## trigonal Sn4Co4Au3 (P3)
ML-r²SCAN results
predicted E_gap: 0.00 eV